Estimated by a model fitted to DFT

m-HfO2, P on O's site next to a vacancy of O | surrogate HSE06 (remark: shallow levels aren't counted) | transition level above valence band (+1/0): 4.34 eV
α-Al2O3, C on the Al sublattice and Cu occupying one Al site side by side | surrogate HSE06 (remark: shallow levels aren't counted) | transition level above valence band (-3/-5): 6.66 eV
4H-SiC (P63mc), Cl on Si's site next to P on C's site | ML-estimated HSE06 (remark: shallow levels aren't counted) | +2/+1 level relative to the VBM: 1.62 eV
alpha-quartz SiO2 (P3221), nearest-neighbour configuration of one Be atom in an interstitial position and the N_O substitutional defect | ML-estimated HSE06 (remark: shallow levels aren't counted) | transition level above valence band (+1/-1): 6.66 eV
wurtzite GaN, Be_i-K_i complex | ML-HSE06 (remark: shallow levels aren't counted) | +3/+1 thermodynamic level (from VBM): 2.89 eV